Neural-network predictions for possibly hypothetical materials (not calculations):

C8H8ClN3S [Pnma, orthorhombic]; ML-r2SCAN+rVV10; mh*: 6.3 m₀
tin(IV) fluoride (SnF4) [C2/c, monoclinic]; ML-r2SCAN+rVV10; mh*: 7.9 m₀
La4Ti5W2O21 [Pmma]; ML-r2SCAN+U; mh*: 8.0 m₀
AgLiBeF4 [Pnma]; ML-DFT (r2SCAN); mh*: 9.5 m₀
AcAuSbH [P3m1, trigonal]; ML-DFT (r2SCAN); mh*: 0.229 m₀
CaAgScTe3 [C2/m, monoclinic]; ML-r2SCAN+rVV10; mh*: 0.34 m₀
CrTi3(TaO4)6 [R3, rhombohedral]; ML-DFT (r2SCAN); mh*: 5.8 m₀
CaMgO2 [C2/m]; ML-r2SCAN+rVV10; mh*: 1.74 m₀
C4H5ClF2O4 [P2_1/c, monoclinic]; ML-r2SCAN+rVV10; mh*: 12.5 m₀
C24H18CuN8O2 [P-1, triclinic]; ML-r2SCAN+rVV10; mh*: 15.0 m₀
K3SbO4 [Pnma, orthorhombic]; ML-DFT (r2SCAN); mh*: 12.3 m₀
Rb3Ru2Cl9 [P6_3/mmc, hexagonal]; ML-r2SCAN+rVV10; mh*: 6.9 m₀
Mo4PO14 [P-1]; ML-r2SCAN+U; mh*: 3.7 m₀
CaIn2Se4 [I422, tetragonal]; ML-r2SCAN+rVV10; mh*: 0.77 m₀
cadmium antimonide (CdSb) [Pbca, orthorhombic]; ML-r2SCAN+rVV10; mh*: 0.252 m₀
CsGeCrO4 [Imma, orthorhombic]; ML-r2SCAN+U; mh*: 5.9 m₀
Ga2Al2SnO8 [Pc, monoclinic]; ML-DFT (r2SCAN); mh*: 5.9 m₀
Y2O2(O2) [C2/m, monoclinic]; ML-DFT (r2SCAN); mh*: 2.34 m₀
ordered Ga0.875In0.125As [F-43m, cubic]; ML-DFT (r2SCAN); mh*: 0.39 m₀
Rb5Na2Li3Mn5Se10 [Cmc21]; ML-DFT (r2SCAN); mh*: 7.8 m₀
RbCrP2S7 [C2, monoclinic], carriers: both; ML-HSE06 with spin-orbit coupling where it matters, averaged at 300 K, over all directions; HSE06 mean hole effective mass mh*: 4.5 m₀
PbGaCr2F8 [P-1]; ML-r2SCAN+U; mh*: 14.5 m₀
Rb2CaGeCl6 [Fm-3m]; ML-r2SCAN+rVV10; mh*: 1.38 m₀
6H-perovskite Ba3MgSb2O9; ML-r2SCAN+rVV10; mh*: 2.24 m₀